Properties predicted by machine learning for real and hypothetical materials (not first-principles results).

- Zr2Cu(AsO4)2 (space group P1): ML-r²SCAN+U largest on-site spin moment (sphere-integrated) 0.66 μ_B
- Mo2CoSb (space group Imm2): ML-DFT (r2SCAN) largest on-site spin moment (sphere-integrated) 1.26 μ_B